Estimates for ideal, clean interfaces

Calculations on 4H SiC(0001)A deposited on ZnSiO₃(100) with ML-estimated r²SCAN+rVV10 yield a work of interfacial separation of 4.22 J m⁻².
Calculations on Hf(0001) deposited on Ba₃As₂O₈(0001) with ML-estimated r²SCAN+rVV10 (remark: this method failed a lab check: work of separation) yield a work of interfacial separation of 0.57 J m⁻².
With ML-estimated r²SCAN+rVV10, we obtain for F-43m GaAs(110) on P63/mmc SrAgP(10-10) a work of interfacial separation of 0.55 J m⁻².
With ML-estimated r²SCAN+rVV10, we obtain for R-3m Bi4Se3(0001) on I4/mmm Rb2HgO2(101) (remark: this method failed a lab check: work of separation) a work of interfacial separation of 0.22 J m⁻².
Calculations on a Re(0001) coating on trigonal boria-structured B₂O₃(011̄1) with ML-estimated r²SCAN+rVV10 (remark: this method failed a lab check: a work of adhesion's change between two substrates) yield a work of separation (WoS) of 0.59 J m⁻².
With ML-estimated r²SCAN+rVV10, we obtain for ZrSi(001) deposited on Ge₂ON₂(100) (remark: this method failed a lab check: work of separation) a work of interfacial separation of 3.08 J m⁻².
Calculations on Ti₂AlC(0001) deposited on TlBiTe₂(011̄2) with ML-estimated r²SCAN+rVV10 (remark: this method failed a lab check: work of separation) yield a work of interfacial separation of 2.7 J m⁻².
Calculations on SmRh(111) deposited on Pb(110) with ML-estimated r²SCAN+rVV10 yield a work of interfacial separation of 2.04 J m⁻².
With ML-estimated r²SCAN+rVV10, we obtain for Nb₃Al₂C(100) deposited on YB₄(001) a work of interfacial separation of 3.96 J m⁻².
Calculations on HfW₂(100) deposited on In(001) with ML-estimated r²SCAN+rVV10 yield a work of interfacial separation of 3.53 J m⁻².
Calculations on KNbO₃(100) deposited on InP(100) with ML-estimated r²SCAN+rVV10 yield a work of interfacial separation of 0.71 J m⁻².
With ML-estimated r²SCAN+rVV10, we obtain for a Tl(0001) coating on B-terminated aluminium diboride-structured ScB₂(112̄1) (remark: this method has passed no lab check, and failed one on pairs that react) a work of separation (WoS) of 1.44 J m⁻².
Calculations on YSb(100) deposited on Sr₃SnO(110) with ML-estimated r²SCAN+rVV10 yield a work of interfacial separation of 0.61 J m⁻².
With ML-estimated r²SCAN+rVV10, we obtain for Ta(111) deposited on Cr₃C₂(001) a work of interfacial separation of 4.74 J m⁻².
With ML-estimated r²SCAN+rVV10, we obtain for CrO₂(110) deposited on HfTe₂(0001) a work of interfacial separation of 0.7 J m⁻².
Calculations on C2/m Ta2Te3(20-1) on Im-3m Li(100) with ML-estimated r²SCAN+rVV10 yield a work of interfacial separation of 1.32 J m⁻².
Calculations on Pd(110) deposited on α-W(110) with ML-estimated r²SCAN+rVV10 yield a work of interfacial separation of 5.17 J m⁻².
With ML-estimated r²SCAN+rVV10, we obtain for Fddd Sc2Te3(001) on Pbam Bi2Al4O9(100) a work of interfacial separation of 0.6 J m⁻².
With ML-estimated r²SCAN+rVV10, we obtain for Ir₂Si(001) deposited on VH₂(111) a work of interfacial separation of 2.75 J m⁻².
With ML-estimated r²SCAN+rVV10, we obtain for MgPd(110) deposited on CuS(0001) a work of interfacial separation of 1.8 J m⁻².
Calculations on Fm-3m PrH2(111) on I41md NbP(001) with ML-estimated r²SCAN+rVV10 yield a work of interfacial separation of 2.57 J m⁻².
Calculations on Ni₃Si(100) deposited on Bi₂MgO₆(100) with ML-estimated r²SCAN+rVV10 (remark: this method failed a lab check: work of separation) yield a work of interfacial separation of 4.03 J m⁻².
Calculations on Fm-3m K2S(110) on Pbcn Rh2O3(001) with ML-estimated r²SCAN+rVV10 yield a work of interfacial separation of 1.6 J m⁻².
With ML-estimated r²SCAN+rVV10, we obtain for Cd(101̄0) deposited on TiSi(110) a work of interfacial separation of 1.69 J m⁻².